Estimates for ideal, clean interfaces

Within ML-predicted r²SCAN+rVV10, P21/c MoO2(10-1) on R-3m B6O(0001) (remark: this method failed a lab check: work of separation) is found to have an ideal work of separation of 4.1 J m⁻².
SrMg(110)/HfSi(001) was studied in ML-predicted r²SCAN+rVV10, where its ideal work of separation equals 1.7 J m⁻².
Within ML-predicted r²SCAN+rVV10, PtGe(001)/ZrGe(001) is found to have an ideal work of separation of 2.1 J m⁻².
Cmcm LaRh(001) on P-6m2 NbN(10-11) was studied in ML-predicted r²SCAN+rVV10, where its ideal work of separation equals 2.9 J m⁻².
Fm-3m LaSe(100) on Pm-3n Mo3Ge(100) was studied in ML-predicted r²SCAN+rVV10, where its ideal work of separation equals 2.1 J m⁻².
Zr$_{3}$Si(110)/AlP(110) was studied in ML-predicted r²SCAN+rVV10 (remark: this method failed a lab check: work of separation), where its ideal work of separation equals 2.7 J m⁻².
Within ML-predicted r²SCAN+rVV10, ZrC(100)/RuB$_{2}$(110) is found to have an ideal work of separation of 3.3 J m⁻².
YZn(100)/LuNbO$_{4}$(110) was studied in ML-predicted r²SCAN+rVV10 (remark: this method failed a lab check: work of separation), where its ideal work of separation equals 1.6 J m⁻².
ScS(100)/BiOI(001) was studied in ML-predicted r²SCAN+rVV10 (remark: this method failed a lab check: work of separation), where its ideal work of separation equals 0.4 J m⁻².
Within ML-predicted r²SCAN+rVV10, Pt(111)/LaSe(100) is found to have an ideal work of separation of 3.1 J m⁻².
Within ML-predicted r²SCAN+rVV10, I4/mmm HfH2(101) on P6/mmm SrAg5(0001) is found to have an ideal work of separation of 1.9 J m⁻².
TiN(100)/MgI$_{2}$(0001) was studied in ML-predicted r²SCAN+rVV10 (remark: this method failed a lab check: work of separation), where its ideal work of separation equals 0.3 J m⁻².
Within ML-predicted r²SCAN+rVV10, CuS(0001)/CuGaS$_{2}$(101) (remark: this method failed a lab check: work of separation) is found to have an ideal work of separation of 1 J m⁻².
Within ML-predicted r²SCAN+rVV10, TiAl(001)/K$_{2}$SiF$_{6}$(111) (remark: this method failed a lab check: work of separation) is found to have an ideal work of separation of 0.1 J m⁻².
Zr$_{2}$Ni(101)/hexagonal C(0001) was studied in ML-predicted r²SCAN+rVV10, where its ideal work of separation equals 1.2 J m⁻².
Ni$_{2}$Si(001)/ScAl$_{3}$(110) was studied in ML-predicted r²SCAN+rVV10, where its ideal work of separation equals 3.5 J m⁻².
Within ML-predicted r²SCAN+rVV10, fcc Co(111)/Ca$_{3}$VN$_{3}$(010) (remark: this method failed a lab check: work of separation) is found to have an ideal work of separation of 1.3 J m⁻².
Within ML-predicted r²SCAN+rVV10, HgCdTe$_{2}$(112) [zincblende (110)]/BaHBr(001) is found to have an ideal work of separation of 0.2 J m⁻².
P63/mmc PtSb(10-11) on P63/mmc NiAs(10-10) was studied in ML-predicted r²SCAN+rVV10, where its ideal work of separation equals 1.5 J m⁻².
a film of Cu(001) on YTaO$_{4}$(−111) was studied in ML-predicted r²SCAN+rVV10 (remark: this method failed a lab check: a work of adhesion's change between two substrates), where its ideal work of separation equals 0.9 J m⁻².
Ta$_{2}$Ni(110)/MgO$_{2}$H$_{2}$(0001) was studied in ML-predicted r²SCAN+rVV10 (remark: this method failed a lab check: work of separation), where its ideal work of separation equals 1 J m⁻².
YAg(110)/HoS(100) was studied in ML-predicted r²SCAN+rVV10, where its ideal work of separation equals 1.4 J m⁻².
Al(111)/Se(10-10) was studied in ML-predicted r²SCAN+rVV10 (remark: this method failed a lab check: work of separation), where its ideal work of separation equals 1.5 J m⁻².
Ta$_{5}$N$_{6}$(0001)/ZnGeO$_{3}$(0001) was studied in ML-predicted r²SCAN+rVV10 (remark: this method failed a lab check: work of separation), where its ideal work of separation equals 3.4 J m⁻².